Approximate values: calculated results with some random noise added.

The predicted interface segregation energy with respect to a bulk-like site in GaN for B in place of Al or Ga at the interface of Al0.25Ga0.75N on GaN(0001) (2.85×10¹⁴ per cm²), using approximate HSE06, is -0.07 eV.
Approximate HSE06 dopant energy in bulk AlN relative to bulk GaN for In in place of Al or Ga at the interface of AlN on GaN(0001) (2.85×10¹⁴ per cm²): -0.05 eV.
Going by approximate HSE06 (VASP, unrelaxed), the ΦBn shift for As for Si in plane 1 (site 1, with 4 Si as neighbours) at a contact of amorphous Pt0.50Si0.50 on Si, sample 1 should be -0.45 eV.
Q: What is the approximate r2SCAN (2+/+) double donor level above the valence band for a complex of substitutional As on the Si site and a vacancy on the O sublattice (AsSi–VO) in α-quartz silicon(IV) oxide (P3221, No. 154) (remark: the host may rearrange around As_Si–v_O(+2); As_Si–v_O(+2) may not be converged; the host may rearrange around As_Si–v_O(+1))? A: about -0.5 eV.
Result for a vertical HfSSe/Bi2Te2S heterostructure of monolayers (remark: this method failed a lab check: barrier for holes), approximate r²SCAN+rVV10 with HSE06 band edges level, valence band discontinuity ΔEv (positive if higher in the bottom layer): 0.48 eV.
Based on approximate HSE06, the complex binding energy for EF at midgap (positive = bound) for a complex of substitutional Si on the Hf site and interstitial H (Si_Hf–H_i) in hafnium(IV) oxide (Pca21, No. 29) is estimated at 0.9 eV.
System: N on O's site next to Sr on Hf's site in HfO2 (Pca21); functional: approximate HSE06; (-/2-) double acceptor level above the valence band: about 3.0 eV.
System: Ta migration by the interstitial mechanism in BeO (P63mc, wurtzite, charge +2, unpaired electrons: 1); functional: approximate r2SCAN; energy barrier for migration within the (0 0 1) plane: about 1.99 eV.
In approximate r2SCAN, the lowest energy found relative to the nearest-neighbour configuration for defects 4.94 Å apart in charge state -3 associated with a complex of substitutional K on the Sn site and a vacancy on the Sn sublattice (KSn–VSn) in α-tin(II) oxide is 0.4 eV.
The approximate r2SCAN value of the interface segregation energy with respect to a bulk-like site in Si0.5Ge0.5 for B_Ge or B_Si at the Si0.5Ge0.5/Si(001) interface (1.69×10¹⁴ cm⁻²) (remark: the alloy is an ordered stand-in) is 0.04 eV.
The entry for KNbO3(100) covered by monoclinic Al2O3(100) records the approximate r²SCAN+rVV10 with HSE06 band edges valence band discontinuity ΔEv (positive if higher in the film) as about 0.0 eV.
Property: energy barrier for migration within the (0 0 1) plane; system: interstitial Na (Na_i) diffusion in tin(II) oxide (P4/nmm, No. 129, tetragonal, q=+1); approximate HSE06 value: about 0.86 eV.
Approximate HSE06 | interstitial As (As_i) diffusion in yttrium sesquioxide (Ia-3, No. 206, bixbyite, q=+3) | barrier to long-range migration in three dimensions | 1.74 eV
Result for a complex of substitutional Te on the Sb site and substitutional Zn on the Ga site (TeSb–ZnGa) in zinc blende gallium(III) antimonide, approximate HSE06 level, complex binding energy for EF at the VBM (positive = bound): about -0.05 eV.
Entry for a complex of substitutional La on the Hf site and substitutional P on the Si site (LaHf–PSi) in hafnium(IV) silicate (I41/amd, No. 141): approximate HSE06 (+/0) donor level below the conduction band = 7.19 eV.
Turning to P4/mmm TaRu(101) on F-43m SiC(110) (remark: this method failed a lab check: a barrier's change between two metals on one substrate), the approximate r²SCAN+rVV10 with HSE06 band edges electron Schottky barrier amounts to 1.15 eV.
